# Surrogate-model predictions (not first-principles results)

Ni5V (P2/m) | ML-DFT (r2SCAN) | absorption of a small sphere in water (700 to 1350 nm) 2.62 μm²/μm³
LaScSn3 (I4mm) | ML-DFT (r2SCAN) | absorption of a small sphere in water (700 to 1350 nm) 4.33 μm²/μm³
Sc8AsTe4O3 (R-3m) | ML-DFT (r2SCAN) | absorption of a small sphere in water (700 to 1350 nm) 8.9 μm²/μm³
SnGaRu2 (Fm-3m) | ML-DFT (r2SCAN) | absorption of a small sphere in water (700 to 1350 nm) 12.1 μm²/μm³
MgCoTi2 (P-3) | ML-DFT (r2SCAN) | absorption of a small sphere in water (700 to 1350 nm) 4.64 μm²/μm³
CrVSi4 (C2/m) | ML-DFT (r2SCAN) | absorption of a small sphere in water (700 to 1350 nm) 4.13 μm²/μm³
Ga4Pt7Lu3 (C2/m) | ML-DFT (r2SCAN) | absorption of a small sphere in water (700 to 1350 nm) 5.32 μm²/μm³
BeRh9Cu2 (P4/mmm) | ML-DFT (r2SCAN) | absorption of a small sphere in water (700 to 1350 nm) 1.73 μm²/μm³